ML-r2SCAN meta-GGA gives amorphous Fe0.69W0.06Si0.11B0.14 (remark: a learned potential made the glass) a material density of 8.05 g/cm³. ML-r2SCAN+rVV10 predicts that amorphous Ni71K16Bi13 oxide (remark: a learned potential made the glass) has a material density of 5.76 g/cm³.